formula; functional; remark; estimated Tauc gap [eV]
amorphous Pb83Ge17 oxide; ML-r2SCAN with HSE06's shift; "a learned potential made the glass; this method failed a lab check"; 2.88
melt-quenched amorphous (SnO2)0.925(P2O5)0.075; ML-r2SCAN with HSE06's shift; "a learned potential made the glass; this method failed a lab check"; 2.56
amorphous Si85B11Ti4 oxide; ML-r2SCAN with HSE06's shift; "a learned potential made the glass; this method failed a lab check"; 5.55
melt-quenched amorphous Ag27Si27Te46; ML-r2SCAN with HSE06's shift; "a learned potential made the glass; this method failed a lab check"; 0.71